{"formula": "Hf4In4Co3Cu4Rh", "sg": "Cmmm", "xc": "ML-r2SCAN", "mean sound speed [km/s]": 2.71}